# Output of a DFT surrogate for real and hypothetical materials (not simulated directly)

[ML-DFT (r2SCAN)] triclinic Mg3Ca6Sn2 in P1: unscreened plasma frequency = 1.8 eV